Learned estimates of DFT results for possibly hypothetical materials (not calculations):

Calculations on Sr6PbZr(CO3)6 in R-3 with ML-hybrid DFT (HSE06) yield a predicted band gap of 4.72 eV. Calculations on ZrCrIrS4 in P6_3/mcm with ML-hybrid DFT (HSE06) yield a predicted band gap of 0.00 eV. Calculations on barium indate in P4/mmm with ML-hybrid DFT (HSE06) yield a predicted band gap of 1.42 eV. With ML-hybrid DFT (HSE06), we obtain for Ra2Cd2Ga7CoO16 in Cc a predicted band gap of 3.32 eV. Calculations on Rb3AgO4 in Pnma with ML-hybrid DFT (HSE06) yield a predicted band gap of 2.43 eV. Calculations on Cs2PbPo2 in C2/m with ML-hybrid DFT (HSE06) yield a predicted band gap of 1.18 eV. Calculations on Tl2USnSe4 in P2/m with ML-G0W0 with spin-orbit coupling yield a predicted band gap of 0.93 eV. Calculations on C17H11CoN3O4 in Pc with ML-hybrid DFT (HSE06) yield a predicted band gap of 3.13 eV. With ML-hybrid DFT (HSE06), we obtain for K3InI4 in Cmmm a predicted band gap of 3.68 eV. Calculations on CaPtV2O8 in P-3m1 with ML-hybrid DFT (HSE06) yield a predicted band gap of 3.39 eV. Calculations on CsBiO(SO4) in P-1 with ML-hybrid DFT (HSE06) yield a predicted band gap of 5.17 eV. With ML-hybrid DFT (HSE06), we obtain for HfSi6Te8 in R-3 a predicted band gap of 1.06 eV.